# Values estimated by a neural network for real and hypothetical materials (not calculations)

Calculations on I<sub>6</sub>LiU [#5] with ML-hybrid DFT (HSE06) yield an estimated bandgap of 1.83 eV.

With ML-DFT (r2SCAN), we obtain for Mn<sub>3</sub>Sn<sub>2</sub>Ti<sub>8</sub>V<sub>3</sub> [#128] a Drude plasma frequency of 1.81 eV.

Calculations on the interface of KNbO<sub>3</sub> with Ba<sub>x</sub>Pb<sub>1−x</sub>HfO<sub>3</sub> (x = 0.5) on BaSnO<sub>3</sub>(001) with an ML model of a dielectric-dependent hybrid with spin–orbit coupling (remark: this method failed a lab check) yield a conduction band step from the first layer to the second layer of 1.90 eV.

Calculations on a-(Ta<sub>2</sub>O<sub>5</sub>)<sub>0.653</sub>(GeO<sub>2</sub>)<sub>0.347</sub> with ML-r2SCAN with HSE06's shift (remark: a learned potential made the glass; this method failed a lab check) yield an estimated optical band gap E<sub>g</sub> from the Tauc plot of 4.80 eV.